Estimates from a network trained on simulations for materials that may not exist (not simulated directly):

Mg4In15Ga (P4/nmm) / ML-r2SCAN / formation energy with SOC -0.05 eV per atom